Surrogate-model predictions

| compound | theory | remark | work of separation [J/m²] |
|---|---|---|---|
| tetragonal Sn(101)/rhombohedral NaYS2(0001) | surrogate r2SCAN+rVV10 | this method failed a lab check: work of separation | 0.33 |
| tetragonal NbP(001)/orthorhombic V3B4(110) | surrogate r2SCAN+rVV10 | - | 4.6 |
| orthorhombic PtGe(001)/orthorhombic Ir3Si4(100) | surrogate r2SCAN+rVV10 | - | 3.46 |
| cubic ThRh3(100)/cubic SrTe(100) | surrogate r2SCAN+rVV10 | this method failed a lab check: work of separation | 1.75 |
| orthorhombic YGe(111)/orthorhombic AgCuS(010) | surrogate r2SCAN+rVV10 | this method failed a lab check: work of separation | 1.63 |
| cubic LaMg3(111)/trigonal CaZn2As2(0001) | surrogate r2SCAN+rVV10 | this method failed a lab check: work of separation | 1.73 |
| orthorhombic BaPdS2(110)/rhombohedral YOF(0001) | surrogate r2SCAN+rVV10 | - | 0.31 |
| hexagonal Dy(0001)/cubic MgPd(100) | surrogate r2SCAN+rVV10 | - | 3.42 |